Estimates, from a fitted model

For each compound: ML-estimated elastic stiffness constant C33 [GPa]; ML-estimated bulk modulus [GPa]; ML-estimated thermal conductivity κ [W/(m K)]; ML-estimated θ_D [K]; ML-estimated energy of formation [eV/atom]
Ba2Ca2P2O: 100, 53, 1.18, 290, -1.8
Tl3SbTe3: 30, 18, 0.343, 101, -0.24
Ce0.1La0.9N: 200, 110, 2.13, 344, -1.6
GdLiBr4: 42, 24, 0.85, 165, -2.0
Ba6SiS8: 80, 43, 0.96, 231, -2.2
Zr2Dy: 110, 67, 13.1, 228, -0.06
Ca2.91Cl2Fe2Mn0.09O5: 110, 80, 5.0, 394, -2.5
Mg0.99Mn0.01O2H2: 49, 41, 15.7, 576, -1.9
Zn2Al2Se5: 69, 48, 2.75, 248, -1.0
Co2IrRuO6: 340, 220, 6.4, 406, -1.2
LiB6: 300, 160, 48.1, 1141, -0.25
FeV4Sm2Ge2 (I4/mmm, tetragonal): 180, 110, 3.49, 328, -0.46
Mg0.04Tb0.96: 71, 41, 6.5, 170, -0.05
PrFe2B2C: 260, 170, 12.9, 503, -0.40
Rb3N (P6/mmm): 23, 11, 1.24, 108, 0.10
RuNi2 (P63/mmc): 400, 240, 53, 471, 0.04
Ba3S4Br3O10F7: 44, 28, 0.97, 219, -2.3
Al1.88Ga0.12O3 (R-3c, rhombohedral): 490, 250, 16.4, 979, -3.4
Ag2ScNaF6: 77, 55, 0.93, 287, -2.7
ZnBrF: 40, 32, 1.93, 224, -1.9
CdFe2: 190, 110, 24.8, 311, 0.14
Cr2Cs3RbO8 (P63mc, hexagonal): 45, 25, 1.13, 204, -2.1
HfSrClF5: 74, 47, 1.62, 269, -3.9
RbVH2O4 (I-42d, tetragonal): 41, 26, 1.41, 278, -1.9
F2: 11, 4.0, 2.33, 157, -0.22
Co2O3: 370, 240, 17.2, 619, -1.3
Ni2Ga2YC: 210, 140, 19.0, 357, -0.53
Nd0.95Ce0.05 (P63/mmc, hexagonal): 59, 32, 9.1, 158, -0.05
Sn0.96Al0.04: 80, 50, 31.5, 192, -0.04
RuPd0.9Ni0.1: 340, 240, 51, 392, 0.08
AlCa2IN2: 100, 65, 3.08, 354, -1.5
AlTb2 (P63/mmc, hexagonal): 100, 56, 5.2, 225, -0.38